Nb16InAsSi6C8 (space group P-6m2, hexagonal)
functional: ML-r²SCAN
formation enthalpy: -0.61 eV per atom